Machine-learning estimates for known or invented materials (not calculations)

With ML-r2SCAN, we obtain for MnMo₇Ni₆Pd₂ (R3̄m) a formation energy of -0.01 eV per atom. Calculations on Bi₃BrCl₃O₄Y (Pmm2) with ML-r2SCAN+rVV10 yield an effective mass of electrons of 0.37 mₑ. With ML-HSE06 + spin-orbit coupling, we obtain for the GaAs/Ge₀.₉₃₇₅Sn₀.₀₆₂₅ heterojunction, pseudomorphic on Si(001) (remark: this method failed a lab check) a conduction band step from GaAs to Ge₀.₉₃₇₅Sn₀.₀₆₂₅ of -0.07 eV. With ML-r2SCAN+rVV10, we obtain for Ag₂AlInS₈Zn₄ (C2/m) a modulus of rigidity of 24.2 GPa. With ML-HSE06, we obtain for Cl₆NiRu₂ (P3̄1m) an estimated E_gap of 2.31 eV. With ML-r2SCAN+rVV10, we obtain for SSeSr₂ (R3̄m) an isotropic average of the lattice thermal conductivity tensor at 300 K without isotopic disorder (phonon Boltzmann equation, r2SCAN meta-GGA) of 8.6 W/m·K. With ML-r2SCAN, we obtain for a-SiO₂/a-HfO₂ (oxide layer: 50% Lu + 50% Th) (remark: a learned potential made the glass; this method failed a lab check; the HfO2 is largely crystalline) a change in threshold voltage of -0.285 V. Calculations on the GaAs/In₀.₁₂₅Al₀.₇₅Ga₀.₁₂₅As₀.₈₇₅Sb₀.₁₂₅ heterojunction, pseudomorphic on InP(001) with ML-HSE06 + spin-orbit coupling (remark: this method failed a lab check) yield a valence band step from In₀.₁₂₅Al₀.₇₅Ga₀.₁₂₅As₀.₈₇₅Sb₀.₁₂₅ to GaAs of 0.36 eV. With ML-HSE06 + spin-orbit coupling, we obtain for In0.5625Ga0.4375P/AlAs0.5625P0.4375 on GaAs(001) (remark: this method failed a lab check) a valence band step from AlAs₀.₅₆₂₅P₀.₄₃₇₅ to In₀.₅₆₂₅Ga₀.₄₃₇₅P of 0.25 eV. With ML-r2SCAN+rVV10, we obtain for a-Sb₀.₃₁B₀.₂₈Te₀.₂₄Se₀.₁₇ (remark: a learned potential made the glass) a formation energy E_f of -0.02 eV per atom. Calculations on amorphous Ti45Ge43As12 oxide with ML-r2SCAN+rVV10 (remark: a learned potential made the glass) yield a mass density ρ_m of 3.85 g/cc. With ML-r2SCAN+rVV10, we obtain for K5Li2Sr2Se3 (P-3m1) an estimated E_gap of 0.00 eV.